amorphous Na-Si-P-Ba-O (cation ratio Na:Si:P:Ba = 45:31:17:7) was studied in ML-r2SCAN+rVV10 (remark: a learned potential made the glass), where its formation energy E_f equals -2.7 eV/atom.
H in an interstitial position in AgTaO2(SeO3) (space group Pbcm, orthorhombic) was studied in an ML model of the study of a defect (r2SCAN, against HSE06's band edges) (remark: further charges may be stable), where its defect formation enthalpy at mid-gap EF under the growth conditions most favourable to the defect equals 0.8 eV.
Paired Mg-on-Pb and Pb-on-Mg antisites in CaPrMgPb (space group F-43m, cubic) (charge: 0) was studied in ML-DFT (r2SCAN), where its close anti-site pair energy equals 0.0 eV.
Within ML-RPBE, the (001) surface plane of Pd7PtBi2Al2 (space group Pmm2, orthorhombic) is found to have a DFT (RPBE) adsorption energy for H* of -0.2 eV.
The (11-21) surface of Ta2Ge2C (space group P63/mmc) was studied in ML-RPBE, where its DFT (RPBE) adsorption energy for Cl* equals -1.8 eV.
An Al-on-Ge antisite in CaAl2Ge2O8 (space group C2/c, monoclinic) was studied in ML-r2SCAN with HSE06 band edges (remark: further charges may be stable), where its acceptor ionization energy (-/0) equals 1.8 eV.
Within ML-DFT (r2SCAN), Ti3V2N6 (space group P6_3/mmc, hexagonal) is found to have a room-temperature resistivity of 83 micro-ohm cm.
Within ML-hybrid DFT (HSE06), the (20-21) surface of GaWSe3 (space group P3) (from the bulk band edges) is found to have an ionization energy of 5.3 eV.